ML-r²SCAN+rVV10 predicts that amorphous Ge–As–Se–S (23 at.% Ge, 24 at.% As, 45 at.% Se and 8 at.% S) (remark: a learned potential made the glass) has a density of 4.23 g/cm³.

ML-DFT (r2SCAN) gives amorphous Ti–Cu (69 at.% Ti and 31 at.% Cu) (remark: a learned potential made the glass) a density of 5.65 g/cm³.